Machine-learning estimates, not calculations

crystal  symmetry  case  functional  remark  result
rutile germanium dioxide  -  B_Ge-Li_Ge pair  estimated HSE06  -  binding energy (positive if they attract) (B_Ge(0) + Li_Ge(+1) → B_Ge–Li_Ge(+1)) 1.46 eV
GaSb  F-43m  Ta migration by the interstitial mechanism, zinc-blende, charge +2  ML-r²SCAN  -  migration barrier 1.64 eV
zinc-blende InP  F-43m  Ca on In's site next to interstitial Be  estimated HSE06  -  binding energy (positive if they attract) (Ca_In(-1) + Be_i(+2) → Ca_In–Be_i(+1)) 1.01 eV
wurtzite gallium nitride  P63mc  As_N-Ni_i pair  estimated HSE06  shallow levels aren't counted  transition level above valence band (+2/+1) 0.91 eV
HfZrO4  Pc  Ca on Zr's site next to Ge on Hf's site, an ordered alloy  surrogate HSE06  shallow levels aren't counted  transition level above valence band (-2/-4) 4.55 eV
ZB gallium arsenide  -  Cl_i-H_i pair  surrogate HSE06  -  binding energy (positive if they attract) (Fermi level at the valence band's top) 0.07 eV
zincblende gallium phosphide  F-43m  Ta hopping between interstitial positions, charge state +4  ML-HSE06  -  migration barrier 2.16 eV
α-quartz silica  -  Sn_Si-K_i pair  estimated HSE06  -  binding energy (positive if they attract) (Sn_Si(0) + K_i(+1) → Sn_Si–K_i(+1)) 0.22 eV
diamond cubic Si  Fd-3m  interstitial F next to interstitial vanadium (V, which isn't a vacancy)  estimated HSE06  shallow levels aren't counted  transition level above valence band (+1/0) 0.67 eV
monoclinic gallium oxide  -  Re_Ga-Ti_Ga pair  estimated HSE06  -  binding energy (positive if they attract) (Re_Ga(+1) + Ti_Ga(+1) → Re_Ga–Ti_Ga(+2)) -0.31 eV
2H-MoS2  P63/mmc  Re on Mo's site next to Ta on Mo's site  ML-predicted HSE06  -  binding energy (positive if they attract) (Re_Mo(+1) + Ta_Mo(-1) → Re_Mo–Ta_Mo(0)) 0.36 eV
InGaZnO4 (IGZO)  P2/m  Mg_Zn-Si_Zn pair, ordered alloy  ML-estimated HSE06  -  binding energy (positive if they attract) (between neutral defects) 0.04 eV
B1 magnesium oxide  -  F_O-Fe_i pair  surrogate HSE06  -  binding energy (positive if they attract) (Fermi level at mid-gap) -0.41 eV
bixbyite indium oxide  Ia-3  N hopping between interstitial positions, charge state -1  ML-estimated r²SCAN  -  migration barrier 1.84 eV
alpha-Al2O3  R-3c  Cl on O's site next to P on O's site  estimated HSE06  shallow levels aren't counted  transition level below conduction band (+3/+2) 6.48 eV
wurtzite AlN  P63mc  C on Al's site next to O on N's site  ML-HSE06  -  binding energy (positive if they attract) (between neutral defects) 3.43 eV
m-zirconia  -  N_O-Li_i pair  ML-estimated HSE06  shallow levels aren't counted  transition level above valence band (+5/+3) 1.48 eV
monoclinic HfO2  P21/c  F on O's site next to interstitial Ni  ML-HSE06  -  binding energy (positive if they attract) (F_O(+1) + Ni_i(+2) → F_O–Ni_i(+3)) -0.46 eV
rhombohedral lanthanum aluminate  R-3c  Li_La-Mg_Al pair  ML-predicted HSE06  -  binding energy (positive if they attract) (Li_La(+1) + Mg_Al(0) → Li_La–Mg_Al(+1)) 0.98 eV
C54 titanium disilicide  Fddd  Ti-vacancy-assisted migration of Ti-site Cl  ML-estimated r²SCAN  -  migration barrier 3.91 eV
zincite (zinc oxide)  -  Na_Zn-Zr_Zn pair  surrogate HSE06  -  binding energy (positive if they attract) (Na_Zn(-1) + Zr_Zn(+2) → Na_Zn–Zr_Zn(+1)) 1.06 eV
diamond-cubic carbon  Fd-3m  C-vacancy-assisted migration of C-site Lu, charge state +3  surrogate HSE06  -  migration barrier 8.8 eV
zincblende cadmium telluride  F-43m  Te-vacancy-assisted migration of Te-site C, charge state -2  ML-r²SCAN  -  migration barrier 1.83 eV
3C-silicon carbide  F-43m  B_C-O_i pair  estimated HSE06  shallow levels aren't counted  transition level below conduction band (+2/+1) 2.03 eV